Estimated by a model fitted to DFT

crystal & theory & remark & ideal work of separation [J/m^2] \\
\hline
Fm-3m YP(100) on P63/mmc YSF(0001) & estimated r²SCAN+rVV10 & this method failed a lab check: work of separation & 1.05 \\
CaCd$_{2}$P$_{2}$ (10-11) [P-3m1]/K$_{2}$Se$_{3}$ (110) [Cmc2$_{1}$] stack & estimated r²SCAN+rVV10 & - & 0.56 \\
Imma Ca3GeO(110) on Fm-3m Cs2TeBr6(111) & estimated r²SCAN+rVV10 & - & 1.52 \\
Co$_{2}$MnSi (111) [Fm-3m]/Pt (100) [Fm-3m] stack & estimated r²SCAN+rVV10 & - & 4.99 \\
Pd$_{3}$Sn (110) [Pm-3m]/Ba$_{2}$MgWO$_{6}$ (110) [Fm-3m] stack & estimated r²SCAN+rVV10 & this method failed a lab check: work of separation & 1.19 \\
V (110) on top of wolframite-structured MgWO$_{4}$ (−111) & estimated r²SCAN+rVV10 & this method failed a lab check: a work of adhesion's change between two substrates & 2.88 \\
Gd$_{2}$BiO$_{2}$ (101) [I4/mmm]/AgGaTe$_{2}$ (101) [I-42d] stack & estimated r²SCAN+rVV10 & this method failed a lab check: work of separation & 0.83 \\
Mo(110) on BaF2(110) (fluorite structure) & estimated r²SCAN+rVV10 & this method failed a lab check: a work of adhesion's change between two substrates & 0.53 \\